glassy (SiO2)0.718(Al2O3)0.199(Sc2O3)0.083 was studied in an ML model of a learned potential, where its density (d) equals 2.5 g/cm^3.

Within ML-r2SCAN+rVV10, the W (110)–polar orthorhombic hafnia-type ZrO2 (100) interface (remark: this method failed a lab check) is found to have a work of separation of 2.2 J/m^2.

rhombohedral Ge4 Hg3 O12 Sr1 (R3, No. 146) was studied in ML-r2SCANh (remark: without LO-TO splitting), where its ω_max(Γ) equals 766 cm-1.

Within ML-r2SCAN+rVV10, a-In68Si32 (remark: a learned potential made the glass) is found to have a formation energy per atom (E_form) of 0.2 eV/atom.